Machine-learning estimates, not calculations

compound	method	remark	result
nickel(111) coating on Mo-terminated trimolybdenum silicide (001)	ML-predicted r2SCAN+rVV10	this method has passed no lab check, and failed one on pairs that react	ideal work of separation (W_sep) 3.89 J/m²
Cu(001) on Ni2Si(101) (Co2Si structure)	ML-predicted r2SCAN+rVV10	this method has passed no lab check, and failed one on pairs that react	ideal work of separation (W_sep) 3.42 J/m²
film of hafnium(10-10) on hexagonal boron nitride (0001)	ML-predicted r2SCAN+rVV10	this method failed a lab check: work of separation	separation work 0.56 J/m²
film of tetrapalladium sulfide (100) on magnesium germanium nitride (010)	ML-predicted r2SCAN+rVV10	this method failed a lab check: work of separation	separation work 2.43 J/m²
film of TiRu(100) on lanthanum monosulfide (100)	ML-predicted r2SCAN+rVV10	-	separation work 2.55 J/m²
film of Ti6Ge5(010) on ytterbium disilicide (10-11)	ML-predicted r2SCAN+rVV10	-	separation work 2.26 J/m²
film of dirhodium phosphide (110) on neodymium aluminate (10-14)	ML-predicted r2SCAN+rVV10	this method failed a lab check: work of separation	separation work 1.35 J/m²
film of tetragonal yttrium disilicide (001) on cubic carbon(100)	ML-predicted r2SCAN+rVV10	this method failed a lab check: work of separation	separation work 3.8 J/m²